Estimates only: a machine-learned model predicted what each named method would give, and no value below is a calculation or measurement. Some random noise has been added.

Note that the ML-estimated HSE06 binding energy for an interstitial O atom as a nearest neighbour of one N atom in an interstitial position in MgO (remark: all defects neutral) is about 1.3 eV.
For the 1NN complex of Ca at a site normally held by Al with one F atom in an interstitial position in Al2O3 (C2/m), ML-estimated HSE06 gives the binding energy (neutral pair relative to its separate neutral parts, positive if bound) as about 1.02 eV.
Method: ML-estimated HSE06; property: pair dissociation energy (energy needed to split the neutral pair into isolated neutral defects); structure: the S-on-Te substitution directly beside Br occupying one Te site in CdTe; value: 0.22 eV.
At the ML-estimated HSE06 level, the pair binding energy (energy of the isolated neutral defects minus that of the neutral pair) for a single Sb atom replacing O in the first coordination shell of one Mo atom in place of a host Ti atom in TiO2 (P42/mnm) is -0.2 eV.
Our ML-estimated HSE06 estimate of the neutral-pair binding energy for the La-on-Zr substitution with a single Cd atom replacing Zr as its nearest neighbour in Hf0.5Zr0.5O2 in hafnia's polar orthorhombic form, with Hf and Zr in alternate (001) planes is -0.1 eV.
Modelling GeO2 (P42/mnm) with Sc at an interstitial site sitting right next to a vacant O site with ML-estimated HSE06, one finds that the pair dissociation energy (energy needed to split the neutral pair into isolated neutral defects) is about 0.9 eV.
The pair dissociation energy (energy needed to split the neutral pair into isolated neutral defects) obtained with ML-estimated HSE06 for bulk hexagonal BN containing one Mo atom in an interstitial position and one As atom in place of a host B atom as nearest neighbours is 2.1 eV.
The ML-estimated HSE06 result for the pair stabilization energy (energy saved by combining two neutral defects into a neutral complex) of a defect pair in bixbyite Y2O3 with a single As atom replacing O next to interstitial Zr is 4.5 eV.
Density functional theory with ML-estimated HSE06 puts the pair dissociation energy (energy needed to split the neutral pair into isolated neutral defects) for a defect pair in monolayer WS2 with the Mo adatom next to the Y_W substitutional defect at 1.60 eV.
In the ML-estimated HSE06 description of a single Cr atom replacing Zr as a nearest neighbour of H on the O sublattice in Hf0.5Zr0.5O2 in hafnia's polar orthorhombic form, with Hf and Zr in alternate (001) planes, the complex binding energy (sum of the two neutral formation energies minus that of the neutral pair) is 0.5 eV.
System: a pair of adjacent defects in zinc-blende GaAs comprising one W atom in place of a host Ga atom and the Al-on-Ga substitution; functional: ML-estimated HSE06; pair binding energy (neutral charge states, negative if unbound): 0.3 eV.
The entry for Pd substituting for Ti immediately neighbouring Ru at a site normally held by Ti in SrTiO3 (I4/mcm) records the ML-estimated HSE06 binding energy (drop in energy from two distant neutral defects to one neutral pair) as 0.49 eV.
In ML-estimated HSE06, the neutral binding energy (referenced to the two isolated neutral defects, positive if pairing is favoured) associated with a pair of adjacent defects in InP comprising Cd on the In sublattice and the Ag interstitial is about 1.30 eV.
At the ML-estimated HSE06 level, the pairing energy (isolated neutral defects minus neutral pair, positive if bound) for a single Ti vacancy in TiO2 (P42/mnm) after capturing a single C interstitial is about 6.91 eV.
Checked the ML-estimated HSE06 pairing energy (isolated neutral defects minus neutral pair, positive if bound) for the nearest-neighbour configuration of N at a site normally held by C and interstitial Zn in 4H-SiC and got 1.19 eV.
Going by ML-estimated HSE06, the pairing energy (isolated neutral defects minus neutral pair, positive if bound) for a complex of the P-on-As substitution and Cr at an interstitial site at nearest-neighbour separation in zinc-blende AlAs should be about 0.2 eV.
If you need the defect-pair binding energy (all species neutral, positive for attraction) for Te occupying one O site with Si substituting for O as its nearest neighbour in Cu2O (Pn-3m), ML-estimated HSE06 gives 0.0 eV.
